| Compound | Space group | System | Method | Remark | Result |
|---|---|---|---|---|---|
| LaAcO2Te | Cmcm | tellurium vacancy hopping, ion charge: 2, path: the easiest | ML-r2SCAN on a learned potential's paths | - | migration barrier 1.60 eV |
| amorphous Al oxynitride with 23% N | - | - | ML-r2SCAN+rVV10 | a learned potential made the glass | density 3.12 g/cm³ |
| Hf6ZnIn2 | P-62m | - | ML-DFT-r2SCAN | - | plasma energy in r2SCAN 3.61 eV |
| In4Ga4Ni4AgSn | I4mm | - | ML-DFT-r2SCAN | - | shear modulus 37.1 GPa |
| amorphous P49Ge14Te9Se28 | - | - | ML-r2SCAN with HSE06's shift | a learned potential made the glass; this method failed a lab check | predicted Tauc gap 1.06 eV |
| CaCrF6 | P-1 | at 300 K | ML-r2SCAN+U | - | isotopically pure lattice thermal conductivity 1.67 W/(m K) |
| Mn2Zn6Fe2P6Pd3O30 | C2/c | - | ML-r2SCAN+U | without LO-TO splitting | highest zone-center phonon frequency 1130 cm-1 |
| Sc3Sb5Te4 | C2/m | (131) slab | ML-r2SCAN+rVV10 | - | work function 4.68 eV |
| stack with Tl oxide between amorphous SiO2 and amorphous HfO2 at a coverage of 10.9×10¹⁴ cations/cm² | - | - | ML-DFT-r2SCAN | a learned potential made the glass; this method failed a lab check; the HfO2 is largely crystalline | threshold shift -1.157 V |
| ordered K0.75RbLi0.25PdS3 | P-4 | - | ML-DFT-r2SCAN | - | hole mass 5.5 m_e |
| CoZr6Cl15 | Im-3m | - | ML-DFT-r2SCAN | - | static dielectric constant 9.3 |
| interface of In0.5Al0.5As0.5Sb0.5 with In0.3125Al0.6875As0.125Sb0.875, strained to InP (001) | - | - | ML-HSE06 + SOC | this method failed a lab check | hole barrier from the first layer into the second -0.28 eV |
| amorphous silicon tantalum oxynitride (Si0.7Ta0.3O1.511N0.426) | - | - | ML-DFT-r2SCAN | a learned potential made the glass | formation energy -2.42 eV/atom |
| SrCu6HgBi6O14 | R-3 | - | ML-DFT-PBEsol | - | shear modulus 15.9 GPa |
| MgCu2 on InGaAs2(110) | - | - | ML-DFT-r2SCAN | - | interface energy 0.48 J/m² |
| amorphous As0.45Se0.35Ga0.2 | - | - | ML-r2SCAN+rVV10 | a learned potential made the glass | formation energy -0.22 eV/atom |